Within an ML model of a dielectric-dependent hybrid + spin-orbit coupling, KNb0.5Sb0.5O3/Ba0.5Pb0.5Hf0.75Ti0.25O3 on Ba0.5Ca0.5Sn0.75Ti0.25O3(001) (remark: this method failed a lab check) is found to have a CBM of Ba₀.₅Pb₀.₅Hf₀.₇₅Ti₀.₂₅O₃ relative to KNb₀.₅Sb₀.₅O₃ of 0.18 eV.
KPd2F5 (space group Imma) was studied in ML-HSE06, where its predicted energy band gap equals 2.48 eV.
The (100) surface of ScYAl2 (space group P4/mmm) was studied in ML-r²SCAN, where its work function equals 3.67 eV.
Within ML-r²SCAN, K₂HfSi₃O₉·H₂O (space group P2₁2₁2₁, no. 19) is found to have an effective mass of a hole (m*h) of 14.4 m₀.
Within ML-r2SCAN with HSE06 band edges, TaPt2 on ZnS(001) (remark: this method failed a lab check) is found to have an n-type Schottky barrier height of 1.29 eV.
Within ML-r²SCAN, the (001) surface of Ca11U3Ga4N16 (space group P-1) is found to have an E_vac − E_VBM of 2.37 eV.
Within ML-r2SCAN+rVV10, P6₃/mmc BN(0001) on Pnnm In₄Te₃(010) (remark: this method failed a lab check) is found to have an interfacial work of separation of 0.22 J/m2.
Within ML-r²SCAN, Cs₂Ca₂TeO₆ (space group C2/m, no. 12) is found to have an average electron effective mass of 0.54 m₀.
NiZr₂Cu₄ (space group Cm, no. 8) was studied in ML-HSE06, where its predicted energy band gap equals 0.00 eV.
Pnnm Pd2B(010) on Pn-3m SiC2N4(110) was studied in ML-r2SCAN+rVV10 (remark: this method failed a lab check), where its interfacial work of separation equals 0.60 J/m2.
single-layer MoSe₂ contacted by Zr(0001) was studied in ML-r2SCAN+rVV10, where its unrelaxed work of separation W_sep equals 2.21 J/m2.
BaAu₂Sn (space group P6₃/mmc, no. 194) was studied in ML-r²SCAN, where its E_f equals -0.63 eV atom⁻¹.
LaZn/Al₂O₃, with 4.5 interfacial O atoms per nm² was studied in ML-r²SCAN (remark: a learned potential made the glass; this method failed a lab check), where its effective work function equals 3.35 eV.
Within ML-r²SCAN, a (01-12)-oriented surface of KBaScPoO₆ (space group R-3m, no. 166) (from the bulk band edges) is found to have an E_vac − E_VBM of 5.46 eV.
Within ML-r²SCAN, Ba3Pb2(BO3)3Cl (space group C2221) is found to have a rigidity modulus of 24.8 GPa.
Zr₂Mg₅Sn₃ (space group Cm, no. 8) was studied in ML-r²SCAN, where its predicted energy band gap equals 0.00 eV.